Surrogate-model predictions

Calculations on the -5 state of substitutional B on the Hf sublattice diffusing with a Hf vacancy in HfO2 in Pca21 (polar orthorhombic) with surrogate r2SCAN yield a migration barrier of 1.94 eV.